Surrogate-model predictions for possibly hypothetical materials (not simulated directly):

Within ML-HSE, a (130)-oriented surface of Al3PSe3 (Cmc2_1, no. 36) (from the bulk band edges) is found to have a valence band maximum below the vacuum level of 6.44 eV.
A (100)-oriented surface of Ca3Ga2As4 (Pnnm, no. 58) (from the bulk band edges) was studied in ML-r²SCAN, where its valence band maximum below the vacuum level equals 3.47 eV.
The (100) surface of P2O5 (C2/c) (from the bulk band edges) was studied in ML-r²SCAN, where its valence band maximum below the vacuum level equals 9.80 eV.
Within ML-HSE, a (110)-oriented surface of Ca2Fe2O5 (Ima2, no. 46) (from the bulk band edges) is found to have a valence band maximum below the vacuum level of 4.70 eV.
A (102)-oriented surface of Sr3CaCl4F4 (P4mm, no. 99) (from the bulk band edges) was studied in ML-HSE, where its valence band maximum below the vacuum level equals 7.86 eV.
A (20-1)-oriented surface of Lu2O3 (C2/m, no. 12) (from the bulk band edges) was studied in ML-r²SCAN, where its valence band maximum below the vacuum level equals 6.69 eV.
A (001)-oriented surface of CeCuS2 (P2_1/c, no. 14) (from the bulk band edges) was studied in ML-r²SCAN, where its valence band maximum below the vacuum level equals 4.40 eV.
The (101) surface of In3GaW2O12 (P-1) (from the bulk band edges) was studied in ML-r²SCAN, where its valence band maximum below the vacuum level equals 7.68 eV.